Values estimated by a neural network for real and hypothetical materials (not calculations)

We ran ML-DFT-r2SCAN on the (101) surface of CaMg3SiN4 (space group I41/a) and found that its E_vac − E_VBM is 3.1 eV.
When the (100) surface of olivine-type Mg2GeS4 is calculated with ML-DFT-r2SCAN, the E_vac − E_VBM is 6.9 eV.
When the (001) surface of Sr2Mg2Bi2O (space group I4/mmm) is calculated with ML-DFT-r2SCAN, the E_vac − E_VBM is 3.0 eV.
When the (100) surface of Cs2RbIn2GaBr9 (space group P2/m) is calculated with ML-DFT-r2SCAN, the E_vac − E_VBM is 5.5 eV.
When the (100) surface of BiP2O6F (space group P42/mcm) is calculated with ML-r²SCAN+rVV10, the E_vac − E_VBM is 8.3 eV.
We ran ML-r²SCAN+rVV10 on the (001) surface of Ti2O5 (space group P21) and found that its E_vac − E_VBM is 8.0 eV.
When the (11-1) surface of FeRuO4 (space group P21/c) is calculated with ML-DFT-r2SCAN, the E_vac − E_VBM is 6.5 eV.
When the (10-10) surface of CaTiO3 (space group P31m) is calculated with ML-DFT-r2SCAN, the E_vac − E_VBM is 5.8 eV.